mercury(II) oxide (HgO) (Aem2) was studied in ML-r2SCAN+rVV10, where its estimated volumetric deformation potential of the energy gap equals 2.9 eV.
Ta2Nb3Tl15Se20 (Amm2) was studied in ML-r2SCAN, where its estimated volumetric deformation potential of the energy gap equals 2.5 eV.
indium(III) chloride (InCl3) (R-3) was studied in ML-r2SCAN+rVV10, where its estimated volumetric deformation potential of the energy gap equals 0.8 eV.
KS4SiYb (P2_1) was studied in ML-r2SCAN, where its estimated volumetric deformation potential of the energy gap equals 0.4 eV.